Estimates from a network trained on simulations for materials that may not exist (not simulated directly)

With ML-DFT-r2SCAN, we obtain for Al<sub>3</sub>CuP<sub>2</sub>Se<sub>2</sub> in P-4m2 a T<sub>Debye</sub> of 402 K.

Calculations on HfPtRhZn in I-4m2 with ML-DFT-r2SCAN yield a T<sub>Debye</sub> of 313 K.

Calculations on C<sub>10</sub>H<sub>24</sub>CdCl<sub>2</sub>N<sub>4</sub>S<sub>2</sub> in P-1 with ML-r2SCAN+rVV10 yield a T<sub>Debye</sub> of 285 K.

Calculations on PtRhZr<sub>4</sub> in I422 with ML-DFT-r2SCAN yield a T<sub>Debye</sub> of 195 K.